Estimates, from a fitted model

# ML-estimated volume per atom [Å³]; ML-estimated Debye temperature θ_D [K]; ML-estimated coefficient of thermal expansion [×10⁻⁶ K⁻¹]; ML-estimated shear modulus [GPa]
Nd₄Sr₅Sn₄O₂₂ is 14.35 439 9.3 67
CsHg₃As₂Cl₃ is 29.2 128 27.8 9
GaNd₄Se₈ is 25.8 236 12.6 29
Rb₄CdI₆ is 44.6 104 38.0 5.5
Sc4Bi3Te is 26.4 225 12.9 36
BaMnP₂O₇ is 13.29 378 13.8 32
Sr₆H₁₃ is 14.85 367 16.7 26
BaNdGe₃HO₉ is 13.79 377 8.0 39
Hf₀.₅Zr₀.₅ is 22.8 238 6.0 44
H₅AuC₅INO is 13.72 175 26.3 5.5
Sr₂ErCl₇ is 27.1 217 24.5 14
Rb₂Fe₂Si₃H₄O₁₂ is 12.71 407 12.2 27
AgAuSeO₃ is 15.09 174 17.8 13
Rb₁₀B₉H₂₅ is 15.85 232 38.7 7.4
Bi₁₄Ru₃ is 28.7 125 15.8 17
K2Rb16Br8Pb3C4O4 is 32.8 139 31.0 8